According to ML-r2SCAN+rVV10, the Ar(110)/Y3Ge5(001) interface (remark: this method failed a lab check) has an interface separation energy of 0.18 J/m^2. At the ML-r²SCAN level, a TaIr/β-Ga2O3(100) Schottky junction shows a specific interfacial energy of 0.85 J/m^2. At the ML-r2SCAN+rVV10 level, KSrP (potassium strontium phosphide) (P-62m) shows an electron effective mass m* of 0.257 m_0. At the ML-HSE06+SOC level, the Cd0.75Zn0.25Se–Hg0.6875Zn0.25Cd0.0625Se heterointerface (substrate: Zn0.25Cd0.75Se(001)) (remark: this method failed a lab check) shows a conduction band offset Ec(Hg0.6875Zn0.25Cd0.0625Se) − Ec(Zn0.25Cd0.75Se) of -0.83 eV. At the ML-r2SCAN+rVV10 level, a (130) slab of PdVSe4 (palladium vanadium selenide) (C2/m) shows a surface formation energy of 0.37 J/m^2. At the ML-PBEsol+SOC level, CaPtSb (calcium platinum antimonide) (P-6m2) shows an electron-phonon resistivity at 300 K of 25.7 μΩ cm. According to ML-r²SCAN, Fe14CoSi (Cmmm) has an average linear thermal expansion coefficient at room temperature of 11.5 10⁻⁶/K. According to ML-r2SCAN with HSE06 band edges, Bi on Ba's site in BaBi2B4O10 (P21/c) (remark: further charges may be stable) has a (+1/0) charge transition level above the VBM of 2.98 eV. At the ML-HSE level, MgNiO(SeO3)2 (P21/c) shows an electronic dielectric constant of 3.07. According to ML-r2SCAN with HSE06's shift, amorphous Ge35Cu29Bi21Sb15 (remark: a learned potential made the glass; this method failed a lab check) has a predicted Tauc band gap of 0.80 eV. According to ML-r²SCAN, Ca3Ni2In3 intermetallic (C2/m) has a compression modulus of 48.9 GPa. At the ML model of the study of adsorption in HSE06 (starting from r2SCAN+rVV10's structures) level, a (210) slab of MgIr3 intermetallic (Pm-3m) shows a ΔE_S* (HSE06) of -2.49 eV. According to ML-r²SCAN, NaBaAlS3 (sodium barium aluminum sulfide) (P-6) has a compression modulus of 36.6 GPa. According to ML-r2SCAN+rVV10, amorphous Lu0.51Sr0.32Zr0.17OxNy (N/(N+O) = 0.19) (remark: a learned potential made the glass) has a mass density of 6.95 g/cc. According to ML-r²SCAN, a neutral vacant Co site in Heusler Co2VAl (Co-rich) has a formation energy of 1.92 eV. At the ML-HSE level, amorphous Ga2O3-SrO (31.9 mol% SrO, balance Ga2O3) (remark: a learned potential made the glass) shows a predicted energy gap including band tails of 4.22 eV. At the ML-r2SCAN+rVV10 with HSE06 band edges level, R3m MoS2(0001) on P4mm BaTiO3(110) shows a valence band offset Ev(MoS2) − Ev(BaTiO3) of 1.45 eV. At the ML-r2SCAN with HSE06 band edges level, H at an interstitial site in Sr6Cu3N5 (strontium copper nitride) (P42mc) (in the growth that favours it most) (remark: further charges may be stable) shows a defect formation energy at mid-gap of 0.23 eV. At the ML-HSE level, BaTh5P6 (P-3m1) shows a predicted bandgap energy of 0.00 eV. At the ML-r²SCAN level, HfIrAl intermetallic (P-62m) shows a modulus of rigidity of 66 GPa. At the ML model of a dielectric-dependent hybrid+SOC level, the LaIn0.75Al0.25O3–Pb0.5Sr0.5HfO3 heterointerface (substrate: K0.5Ag0.5NbO3(001)) (remark: this method failed a lab check) shows a valence band offset Ev(LaAl0.25In0.75O3) − Ev(Sr0.5Pb0.5HfO3) of -0.50 eV. At the ML-r²SCAN level, PdIn3Sn (C2/m) shows an ωp of 5.49 eV. At the ML-r2SCAN+U level, YGeO4 (I4122) shows a modulus of rigidity of 51 GPa. At the ML-r2SCAN+rVV10 with HSE06 band edges level, Pt(001) on Ta3N5(011) (pseudobrookite structure) shows an electron barrier height of 0.59 eV. At the ML-r2SCAN, quasi-harmonic to first order level, Pb3CdPt4O14 (lead cadmium platinum oxide) (R-3m) shows a r²SCAN orientation-averaged coefficient of linear thermal expansion at room temperature of 7.6 10⁻⁶/K. At the ML-r2SCAN with HSE06 band edges level, a ZrOs/c-BN(001) Schottky junction (remark: this method failed a lab check) shows an electron barrier height of 3.35 eV. According to ML-r²SCAN, Sc2Ru5SiGe2 (P4/mbm) has a modulus of rigidity of 98 GPa. At the ML-r²SCAN level, NdNbGa2 intermetallic (P21/m) shows an electron-phonon resistivity at 300 K of 59 μΩ cm. At the ML-r²SCAN level, a neutral vacant La site in LaNiAsN (P4/nmm) (La-rich) shows a formation energy of 5.41 eV. According to ML-DD-RSH-CAM, an Al-on-N antisite in Sr3Al2N4 (strontium aluminum nitride) (C2/c) (remark: further charges may be stable) has a (+1/0) charge transition level above the VBM of 1.98 eV. According to ML-HSE06+SOC, In0.875Ga0.125As/In0.625Al0.375As on InP(110) (remark: this method failed a lab check) has a conduction band offset Ec(In0.625Al0.375As) − Ec(In0.875Ga0.125As) of 0.47 eV. At the ML-r2SCAN+rVV10 level, ML SnO/Au(110) shows an unrelaxed separation energy per unit area of 1.25 J/m^2.